CuScZrS$_{4}$ in Imma | ML-r2SCAN | Debye temperature of the mean phonon frequency 409 K
CaLa$_{2}$ZrBi$_{4}$ in P2/m | ML-r2SCAN+rVV10 | least unscreened plasma energy over polarisations 1.66 eV
OsNiS in P21/m | ML-r2SCAN | elastic constant (C13) 84 GPa
ordered Sr$_{1.5}$Ca$_{1.5}$Ag$_{2}$ in Amm2 | ML-r2SCAN | elastic constant (C11) 43 GPa
MnFeXeBr8 in P2/m | ML-r2SCAN+rVV10 | largest atomic moment 4.0 μB
W$_{2}$V$_{5}$Cr in P2/m | ML-r2SCAN | lowest plasma frequency 4.21 eV
YbAu3In7 in R-3c | ML-r2SCAN | absorption of a small sphere in water (700 to 1350 nm) 2.99 μm²/μm³
YCoN$_{3}$ in C2/m | ML-r2SCAN | mean phonon frequency 420 cm-1
Rb$_{5}$Te$_{3}$ in I4/m | ML-r2SCAN+rVV10 | estimated least direct gap with spin-orbit coupling 0.68 eV
Hf–Si–O–N glass (23.6 at.% Hf, 11.1 at.% Si, 57.5 at.% O and 7.8 at.% N) | ML-r2SCAN with HSE06's shift (remark: a learned potential made the glass; this method failed a lab check) | refractive index at 633 nm 1.990
CaInPd$_{4}$Al$_{2}$ in P3m1 | ML-r2SCAN | reflectance (550 nm) 56.5 %
C$_{9}$H$_{9}$AlN$_{6}$O$_{3}$ in P6$_{3}$/m | ML-r2SCAN+rVV10 | elastic constant (C33) 43 GPa